All results below come from a machine-learned surrogate that estimates what the named method would give; none is a calculation or measurement. Some random noise has been added.

The ML-estimated HSE06 functional places the pair dissociation energy (energy needed to split the neutral pair into isolated neutral defects) for the nearest-neighbour pair of interstitial Hf and a single Cl interstitial in silicon at about 0.8 eV.
For the pair dissociation energy (energy needed to split the neutral pair into isolated neutral defects) of the first-neighbour pair formed by In at a site normally held by Si and Nb substituting for Si in SiGe, ML-estimated HSE06 yields 1.3 eV.
For the dopant-decorated vacancy Ga2BV in silicon, the total association energy (energy released when the vacancy and all dopants come together, all species neutral) expected from ML-estimated HSE06 is about 3.4 eV.
ML-estimated HSE06 predicts the complex binding energy (sum of the two neutral formation energies minus that of the neutral pair) for the Cd-on-Si substitution in the first coordination shell of substitutional Sn on the Si site in SiGe, ordered as zinc blende (the real alloy is random) to be about 0.2 eV.
In the ML-estimated HSE06 description of an extra Zr atom between lattice sites added to a vacant site bordered by four B in substitutional positions in silicon, the trap binding energy (last interstitial only, all species neutral, positive if trapped) is 4.21 eV.
For the pairwise binding energy of Ba on the Si sublattice adjacent to the Ta_i defect in Si (Fd-3m) (remark: all defects neutral), ML-estimated HSE06 yields about 2.42 eV.
The table lists the ML-estimated HSE06 incremental binding energy (separate cluster and interstitial minus the combined complex, all neutral) for the Cl_i defect trapped by the AsV cluster in germanium as about 2.86 eV.
According to ML-estimated HSE06, the binding energy of the added interstitial for the complex formed when an extra Li atom between lattice sites joins the dopant-decorated vacancy Ge3V in Si (Fd-3m) (remark: all defects neutral) equals 1.9 eV.
For a system consisting of the first-neighbour pair formed by an extra Sc atom between lattice sites and a single C interstitial in SiGe, ordered as zinc blende (the real alloy is random), the ML-estimated HSE06 neutral-pair binding energy is 1.91 eV.
This section concerns the complex formed when an interstitial H atom joins the dopant-decorated vacancy Te3V in silicon (remark: all defects neutral), whose stepwise interstitial binding energy in ML-estimated HSE06 is about 2.5 eV.
For the pair stabilization energy (energy saved by combining two neutral defects into a neutral complex) for a vacancy left by a missing Si atom with the Sc interstitial as its nearest neighbour in silicon, the ML-estimated HSE06 value is about 3.1 eV.
For the nearest-neighbour pair of one Pt atom in place of a host Si atom and Sc at a site normally held by Si in SiGe (F-43m), the pairing energy (isolated neutral defects minus neutral pair, positive if bound) at the ML-estimated HSE06 level of theory is 0.73 eV.
Entry for a defect pair in germanium with H at a site normally held by Ge next to Cd substituting for Ge: ML-estimated HSE06 binding energy (cost of moving the two defects far apart, all species neutral) = 1.5 eV.
If you need the pair binding energy (neutral charge states, negative if unbound) for a complex of substitutional Nb and substitutional Li on the Si site at nearest-neighbour separation in Si (Fd-3m), ML-estimated HSE06 gives about 3.7 eV.
Turning to one Nb atom in place of a host Ge atom as a nearest neighbour of Nb substituting for Ge in SiGe (F-43m), the ML-estimated HSE06 neutral binding energy (referenced to the two isolated neutral defects, positive if pairing is favoured) amounts to about 1.2 eV.
For interstitial Cu and substitutional Sn on the Si site in adjacent positions in the Si (Fd-3m) lattice, the pair dissociation energy (energy needed to split the neutral pair into isolated neutral defects) at the ML-estimated HSE06 level of theory is -0.2 eV.
The ML-estimated HSE06 functional places the cluster binding energy (isolated neutral vacancy and dopants minus the neutral cluster) for the dopant-decorated vacancy AsC2V in Si (Fd-3m) at 2.8 eV.
For the P-on-Si substitution and Mg on the Si sublattice in adjacent positions in the silicon lattice (remark: all defects neutral), ML-estimated HSE06 gives the defect-pair binding energy as 2.5 eV.
